# Output of a DFT surrogate for possibly hypothetical materials (not first-principles results)

With ML-r²SCAN+rVV10 with HSE06 band edges, we obtain for the cubic Pd(100)/rhombohedral NaTmS2(10-14) interface (remark: this method failed a lab check; 4f levels left out) a barrier height ΦBn of 1.19 eV. With ML-r²SCAN+rVV10 with HSE06 band edges, we obtain for the hexagonal C(0001)/tetragonal ZnIn2Te4(100) interface (remark: this method failed a lab check) a barrier height ΦBn of 0.24 eV. Calculations on the orthorhombic WTe2(001)/trigonal Pr2O2Se(0001) interface with ML-r²SCAN+rVV10 with HSE06 band edges (remark: this method failed a lab check; 4f levels left out) yield a barrier height ΦBn of 2.53 eV. Calculations on the hexagonal PdTe(0001)/orthorhombic AlGaN2(100) [wurtzite (11-20)] interface with ML-r²SCAN+rVV10 with HSE06 band edges (remark: this method failed a lab check) yield a barrier height ΦBn of 2.25 eV. Calculations on the cubic MgAg(100)/orthorhombic MoO3(100) interface with ML-r²SCAN+rVV10 with HSE06 band edges (remark: this method failed a lab check) yield a barrier height ΦBn of 0.15 eV. Calculations on the cubic Yb(110)/rhombohedral Ba3V2O8(01-12) interface with ML-r²SCAN+rVV10 with HSE06 band edges (remark: this method failed a lab check) yield a barrier height ΦBn of 0.49 eV. With ML-r²SCAN+rVV10 with HSE06 band edges, we obtain for the rhombohedral Pt2Te3(0001)/orthorhombic OsP2(010) interface, coincidence cell 2 (remark: this method failed a lab check) a barrier height ΦBn of 0.13 eV. Calculations on the tetragonal TaNi2(110)/rhombohedral LaAlO3(10-14) interface with ML-r²SCAN+rVV10 with HSE06 band edges (remark: this method failed a lab check) yield a barrier height ΦBn of 1.26 eV. Calculations on I-43d Y2C3(110) on Im-3 IrAs3(100) with ML-r²SCAN+rVV10 with HSE06 band edges (remark: this method failed a lab check) yield a barrier height ΦBn of 0.96 eV. With ML-r²SCAN+rVV10 with HSE06 band edges, we obtain for the cubic Al(110)/tetragonal Ba2ZrS4(001) interface (remark: this method failed a lab check) a barrier height ΦBn of -0.73 eV. Calculations on the orthorhombic NbB(010)/orthorhombic Ta3N5(001) interface with ML-r²SCAN+rVV10 with HSE06 band edges (remark: this method failed a lab check) yield a barrier height ΦBn of 0.14 eV. With ML-r²SCAN+rVV10 with HSE06 band edges, we obtain for the W(100) [Pm-3n]/tetragonal Ba2HfS4(001) interface (remark: this method failed a lab check) a barrier height ΦBn of -0.80 eV. Calculations on Fm-3m GdSb(100) on R-3 MnTiO3(01-12) with ML-r²SCAN+rVV10 with HSE06 band edges (remark: this method failed a lab check; 4f levels left out) yield a barrier height ΦBn of 0.98 eV. With ML-r²SCAN+rVV10 with HSE06 band edges, we obtain for Pnma NiGe(101) on P-4m2 AlInAs2(100) [zincblende (110)] (remark: this method failed a lab check) a barrier height ΦBn of 0.62 eV. Calculations on P63/mmc NbSe2(0001) on Fm-3m MnO(100) with ML-r²SCAN+rVV10 with HSE06 band edges (remark: this method failed a lab check) yield a barrier height ΦBn of 2.01 eV. Calculations on the tetragonal TiAl(110)/hexagonal InN(10-10) interface, coincidence cell 3 with ML-r²SCAN+rVV10 with HSE06 band edges (remark: this method failed a lab check) yield a barrier height ΦBn of -0.82 eV. Calculations on the hexagonal WN(0001)/hexagonal BN(0001) interface with ML-r²SCAN+rVV10 with HSE06 band edges (remark: this method failed a lab check) yield a barrier height ΦBn of 2.97 eV. Calculations on Pm-3m HoHg(100) on C2/m In2Ge2O7(110) with ML-r²SCAN+rVV10 with HSE06 band edges (remark: this method failed a lab check; 4f levels left out) yield a barrier height ΦBn of -0.34 eV. With ML-r²SCAN+rVV10 with HSE06 band edges, we obtain for the tetragonal Zr3Te(100)/monoclinic NdS2(100) interface (remark: this method failed a lab check; 4f levels left out) a barrier height ΦBn of -0.42 eV. Calculations on the tetragonal W2B(001)/cubic PbS(100) interface with ML-r²SCAN+rVV10 with HSE06 band edges (remark: this method failed a lab check) yield a barrier height ΦBn of 0.02 eV. Calculations on the tetragonal Ba2Nb5O9(001)/cubic MgO(100) interface with ML-r²SCAN+rVV10 with HSE06 band edges (remark: this method failed a lab check) yield a barrier height ΦBn of 3.33 eV. With ML-r²SCAN+rVV10 with HSE06 band edges, we obtain for Pbcn Mo2C(010) on I4/mcm AgAuF4(101) (remark: this method failed a lab check) a barrier height ΦBn of 1.02 eV. Calculations on the cubic ZrRh3(111)/cubic Bi12GeO20(100) interface with ML-r²SCAN+rVV10 with HSE06 band edges (remark: this method failed a lab check) yield a barrier height ΦBn of 0.92 eV. Calculations on the TaN(10-10) [P-6m2]/rhombohedral BaGeF6(10-10) interface with ML-r²SCAN+rVV10 with HSE06 band edges (remark: this method failed a lab check) yield a barrier height ΦBn of 3.04 eV.